Rough figures, taken from calculations and perturbed at random

[approximate HSE06] monoclinic HfO2 in P21/c, Lu_Hf-Ti_Hf complex: binding energy (attraction positive) for Lu_Hf(-1) + Ti_Hf(0) → Lu_Hf–Ti_Hf(-1) = -0.15 eV